Mg₄S₃Te (space group No. 25) was studied in ML-HSE06+D3, where its formation energy equals -1.4 eV per atom.

monolayer SnS2 on Cr(110) was studied in ML-r²SCAN+rVV10, where its unrelaxed work of separation equals 7.6 J/m².

antimonene monolayer/Nb₂CS₂ was studied in ML-r²SCAN+rVV10 with HSE06 band edges (remark: this method failed a lab check), where its electron barrier equals 1.6 eV.

Within ML-DFT (r2SCAN), AgF₆Fr₃ (space group No. 225) is found to have a formation energy of -2.3 eV per atom.

Within ML-DFT (r2SCAN), a neutral O monovacancy (VO) in Ba₄BiK₂Na₄NbO₁₈ (space group No. 1) (O-rich) is found to have a formation energy of 0.1 eV.

CoNd₂O₆Rh (space group No. 7) was studied in ML-r²SCAN+U, where its hole mass equals 4 m_e.

Within ML-hybrid DFT (HSE06), TaNbH2O6 (space group Amm2) is found to have an estimated band gap of 4.0 eV.

Within ML-DFT (r2SCAN), a (130)-oriented Au₃Ga₄Zn₂ surface (space group No. 71) is found to have a work function of 4.4 eV.